# A fitted model's guesses for real and hypothetical materials

## cubic Ra3Sn2O5S2 (No. 199)
ML-r2SCAN+rVV10, without spin-orbit coupling, over all directions results
mean electron effective mass: 0.29 electron masses

## monoclinic C10H10N2O7S2Zn2 (No. 15)
ML-r2SCAN+rVV10 results
mean electron effective mass: 7.9 electron masses

## BiMoF9 (P-1)
ML-r2SCAN+rVV10 results
mean electron effective mass: 8.7 electron masses

## monoclinic thorium dioxide (No. 15)
ML-r2SCAN+rVV10 results
mean electron effective mass: 1.41 electron masses

## rhombohedral chromium(III) sulfate (No. 148)
ML-r2SCAN+U results
mean electron effective mass: 10.0 electron masses

## triclinic C22H26CdN8O6 (No. 2)
ML-r2SCAN+rVV10 results
mean electron effective mass: 9.7 electron masses

## TiAsO4 (P3121)
ML-HSE06 with spin-orbit coupling where it matters, over all directions results
mean electron effective mass: 2.58 electron masses

## orthorhombic Ge2SiS6 (No. 68)
ML-r2SCAN+rVV10 results
mean electron effective mass: 0.72 electron masses

## orthorhombic SrLaO2Cl (No. 63)
ML-r2SCAN results
mean electron effective mass: 0.66 electron masses

## tetragonal BaAgTeF (No. 123)
ML-r2SCAN+rVV10 results
mean electron effective mass: 0.29 electron masses

## Li2Y2SnS6 (C2/m)
ML-r2SCAN results
mean electron effective mass: 0.65 electron masses

## rhombohedral Cs8Pb7ZnO12 (No. 146)
ML-r2SCAN results
mean electron effective mass: 1.02 electron masses

## Rb3BiF6 (P21/c)
ML-r2SCAN results
mean electron effective mass: 2.39 electron masses

## monoclinic C7H4N2O2Se (No. 15)
ML-r2SCAN+rVV10 results
mean electron effective mass: 4.5 electron masses

## hexagonal Be9Sc2N8 (No. 194)
ML-r2SCAN results
mean electron effective mass: 0.67 electron masses

## triclinic Lu4Hf3S12 (No. 2)
ML-r2SCAN results
mean electron effective mass: 1.08 electron masses